Machine-learning estimates, not calculations

Rh(001) on TaC(001) (rock salt structure); ML-r2SCAN+rVV10 (remark: this method has passed no lab check, and failed one on pairs that react); work of separation W_sep: 4.05 J/m2
SrPd2 (100)/Bi2SiO5 (100) interface; ML-r2SCAN+rVV10 (remark: this method failed a lab check: work of separation); work of separation W_sep: 2.49 J/m2
Rh (100)/CdF2 (111) interface; ML-r2SCAN+rVV10 (remark: this method failed a lab check: work of separation); work of separation W_sep: 0.93 J/m2
Ti2GaC (0001)/NbIr3 (100) interface; ML-r2SCAN+rVV10; work of separation W_sep: 6.41 J/m2
Fm-3m DyH2(111) on R-3m Bi3Se4(0001); ML-r2SCAN+rVV10; work of separation W_sep: 1.27 J/m2
VH2 (110)/YCu5 (10-10) interface; ML-r2SCAN+rVV10; work of separation W_sep: 2.56 J/m2
LaH2 (111)/ThCl4 (101) interface; ML-r2SCAN+rVV10 (remark: this method failed a lab check: work of separation); work of separation W_sep: 0.64 J/m2
VB (010)/CuAlS2 (101) interface; ML-r2SCAN+rVV10 (remark: this method failed a lab check: work of separation); work of separation W_sep: 2.29 J/m2